Formula, Symmetry, System, Method, Remark, ε(0/-) − Ev [eV]
LaDyO3, Pnma, interstitial La, ML-DD-RSH-CAM, further charges may be stable; 4f levels left out, 5.98
cubic zinc fluoride, Fm-3m, vacancy on the F sublattice, ML-PBE0, further charges may be stable, 6.72
BaMn2N2, C2/c, interstitial N, ML-DD-RSH-CAM, further charges may be stable, 1.06
orthorhombic Hf1 S4 Sr2, Pbca, Hf self-interstitial, ML-r²SCAN+rVV10 with HSE06 band edges, further charges may be stable, 2.65
monoclinic Al3 In1 N4, Cm, Mg substitutional on In, ML-r²SCAN with HSE06 band edges, further charges may be stable, 0.76
tetragonal Ag1 Ca2 In1 O4, I-42m, Ag-on-Ca antisite defect, ML-r²SCAN+rVV10 with HSE06 band edges, further charges may be stable, 1.38
monoclinic B1 Rb1 Se3, P21/c, Nb substitutional on Se, ML-r²SCAN+rVV10 with HSE06 band edges, further charges may be stable, 1.53
rhombohedral Ga4 Ge1 Hg1 Sb4 Se2, R3m, vacancy on the Sb sublattice, ML-DD-RSH-CAM, further charges may be stable, 0.12
tetragonal Cd3 Hg1 Mg8 S16 Zn4, I-4m2, Hg-on-S antisite defect, ML-HSE, further charges may be stable, 3.06
tetragonal Cu3 O4 Si1, P4/n, Cl substitutional on O, ML-HSE, further charges may be stable, 1.74
cubic As7 Ga8 P1, F-43m, Cr substitutional on Ga, ML-HSE, further charges may be stable, 0.73
LaCuOSe, P4/nmm, Zr on La's site, ML-HSE, further charges may be stable, 1.91
rhombohedral copper metasilicate, R-3, Si-on-Cu antisite defect, ML-r²SCAN with HSE06 band edges, further charges may be stable, 3.85
AlRuO3, R32, Fe on Ru's site, ML-HSE, further charges may be stable, 1.08
hexagonal La1 Mg3 P3, P63/mmc, Mg-on-P antisite defect, ML-DD-RSH-CAM, further charges may be stable, 1.64
cubic O8 Sr6 Zr1, Fm-3m, Co substitutional on Zr, ML-HSE, further charges may be stable, 1.74
P2Te2O9, Cc, N on O's site, ML-r²SCAN with HSE06 band edges, further charges may be stable, 1.70
monoclinic Mg5 O6 Zn1, C2/m, N substitutional on O, ML-r²SCAN with HSE06 band edges, further charges may be stable, 2.16
hexagonal Ba1 Ge1 O9 Si3, P-6c2, Pr substitutional on Ba, ML-r²SCAN with HSE06 band edges, further charges may be stable; 4f levels left out, 5.16
MgAgN, Pnma, Mn on Mg's site, ML-HSE, further charges may be stable, 1.23
monoclinic Al2 Ge2 O7, C2/c, Mg substitutional on Al, ML-r²SCAN with HSE06 band edges, further charges may be stable, 1.79
hexagonal tungsten diselenide, P63/mmc, Sb substitutional on Se, ML-r²SCAN+rVV10 with HSE06 band edges, further charges may be stable, 0.12
triclinic H1 In1 O4 Se1, P-1, N substitutional on O, ML-r²SCAN with HSE06 band edges, further charges may be stable, 2.28
ZnAs, Pbca, Sn on As's site, ML-r²SCAN with HSE06 band edges, further charges may be stable, 0.03